| formula | functional | remark | work of adhesion W_ad for rigid separation [J/m^2] |
|---|---|---|---|
| Al3Ni on an amorphous alumina substrate, with 7 interfacial O atoms per nm² | ML-r²SCAN | a learned potential made the glass | 2.79 |